ML estimates for real and hypothetical materials

ML-r2SCAN predicts that Ga2BaSi (space group Cmcm) has a reflectance trough wavelength of 514 nm.
ML-r2SCAN gives Bi2MoO5 (space group Cmcm) a reflectance trough wavelength of 510 nm.
ML-r2SCAN+rVV10 gives Nb4Ge2MoSe11 (space group P2/m) a reflectance trough wavelength of 548 nm.
ML-r2SCAN+rVV10 gives Au4Sn2Bi3 (space group C2/m) a reflectance trough wavelength of 560 nm.
ML-r2SCAN gives GaZnSc4 (space group C2/m) a reflectance trough wavelength of 499 nm.
ML-r2SCAN gives CaTb (space group Pm-3m) a reflectance trough wavelength of 493 nm.
ML-r2SCAN gives LaYGaAs2PdO2 (space group Pm) a reflectance trough wavelength of 689 nm.
ML-r2SCAN+rVV10 gives InMoAs2 (space group P63/mmc) a reflectance trough wavelength of 591 nm.